Properties predicted by machine learning for possibly hypothetical materials (not first-principles results)

When B1 Sc2 Te1 (space group Cm, No. 8) is calculated with ML-r2SCAN+rVV10, the elastic constant (C12) is 41 GPa.
When Al8 Ga4 Ir4 Ru2 Sc3 (space group Pmmm, No. 47) is calculated with ML-r2SCAN, the formation energy with spin-orbit coupling is -0.81 eV/atom.
We ran ML-r2SCAN on Ag1 La3 Pd1 (space group P2$_1$/c, No. 14) and found that its cohesive energy is 4.18 eV/atom.
We ran ML-r2SCAN on Ag1 La1 Y1 Zn1 (space group F-43m, No. 216) and found that its Debye temperature is 212 K.